Formula & Symmetry & System & Theory & E_surf [J/m²] \\
\hline
Ac2FrSbTe2 & P-3m1 & (10-11)-oriented surface & ML-DFT-r2SCAN & 0.43 \\
magnesium scandium nitride Mg3ScN3 & R-3m & (01-15)-oriented surface & ML-DFT-r2SCAN & 1.40 \\